| formula | space group | theory | remark | result |
|---|---|---|---|---|
| Cr5Te4Se4 | C2/m, no. 12 | ML-r²SCAN | - | spin polarisation of current 37 % |
| Ru4As3 | Pnma, no. 62 | ML-r²SCAN | - | density 10 g/cm³ |
| Ba7In2Mn5O20 | R-3, no. 148 | ML-r2SCAN+U | - | transverse sound speed 3.0 km/s |
| KSnAs | P63mc, no. 186 | ML-r2SCAN+rVV10 | - | hole mass (in the ab plane) 1.2 m_e |
| ScCo6Ga6 | Immm, no. 71 | ML-r²SCAN | - | spin polarisation at Fermi level -33 % |
| glassy Te-W-Sn-Zn-O (cation ratio Te:W:Sn:Zn = 61:18:15:6) | - | ML-r2SCAN with HSE06's shift | a learned potential made the glass; this method failed a lab check | refractive index at 633 nm 2.11 |
| TiCoRhPt | Pmmm | ML-r²SCAN | - | lead of parallel spins over the best other order 22 meV per magnetic atom |
| Cd2Ge2As3P | C2, no. 5 | ML-r²SCAN | - | vibrational free energy (298 K) -26 meV/atom |
| N5H6O4S3 | C2/c, no. 15 | ML-r2SCAN + SOC | - | valence spin splitting 0.0 meV |
| Sr3BPS7 | Pnma, no. 62 | ML-r2SCAN+rVV10 | - | cohesive energy 4.6 eV/atom |
| Y2HfSnW2O12 | P2, no. 3 | ML-r²SCAN | - | largest longitudinal d 9 pC/N |
| LaInSe3 | Cmcm, no. 63 | ML-r2SCAN+rVV10 | - | predicted least direct gap 0.7 eV |